Machine-learning estimates, not calculations

Fe(110)/Bi₂O₃(−101) (bismite type) stack | estimated r2SCAN+rVV10 (remark: this method failed a lab check: a work of adhesion's change between two substrates) | ideal work of separation 1.7 J/m²
CdCl₂(0001) covered by TiAl(001) | estimated r2SCAN+rVV10 (remark: this method failed a lab check: work of separation) | ideal work of separation 2 J/m²
Cu(111) covered by TaIr₃(100) | estimated r2SCAN+rVV10 | ideal work of separation 4.3 J/m²
MgSiN₂(010) covered by BaSe₃(001) | estimated r2SCAN+rVV10 | ideal work of separation 0.8 J/m²
P63/mmc MoTe2(0001) on C2/m ZnV2O6(001) | estimated r2SCAN+rVV10 | ideal work of separation 0.2 J/m²
CuInO₂(11-20) covered by Li(110) | estimated r2SCAN+rVV10 (remark: this method failed a lab check: work of separation) | ideal work of separation 2.3 J/m²
Sc₄C₃(110) covered by SiO₂(100) (P4₁2₁2) | estimated r2SCAN+rVV10 | ideal work of separation 3.5 J/m²
F-43m CuBr(100) on Cmcm InVO4(011) | estimated r2SCAN+rVV10 | ideal work of separation 0.9 J/m²
Fm-3m NdS(100) on P43212 ZnP2(001) | estimated r2SCAN+rVV10 (remark: this method failed a lab check: work of separation) | ideal work of separation 0.8 J/m²
Nd₂O₂Se(01-11) covered by Cs₂Se₃(010) | estimated r2SCAN+rVV10 | ideal work of separation 0.4 J/m²
Nb₃S₄(10-10) covered by NbGe₂(10-10) | estimated r2SCAN+rVV10 | ideal work of separation 2.3 J/m²
LaB₆(111) covered by YPt₃(110) | estimated r2SCAN+rVV10 | ideal work of separation 3 J/m²